Mg4InGa3 [Pmmm] by ML-r2SCAN meta-GGA → magnetic moment 0.000 μB per atom
Sr₁₆Ge₂₄PO₄₈Se₃ [F4̄3m, #216] by ML-r2SCAN meta-GGA → Fermi-level density of states 0.078 per eV per atom
IrFe₂Zr [R3m, #160] by ML-r2SCAN meta-GGA → estimated band-gap energy (incl. SOC) 0.00 eV
Si(TeO3)2 [P21/c] by ML-r2SCAN meta-GGA → wavenumber of the most intense infrared band 667 cm^-1